# Surrogate-model predictions for possibly hypothetical materials (not calculations)

Calculations on a (110) slab of TlF·2H2O (space group Pmc21, No. 26) (from the bulk band edges) with ML-HSE06 yield a VBM depth below vacuum of 6.6 eV.
With ML-r2SCAN, we obtain for a-Al0.71La0.18Si0.11Ox (remark: a learned potential made the glass) a static k value of 11.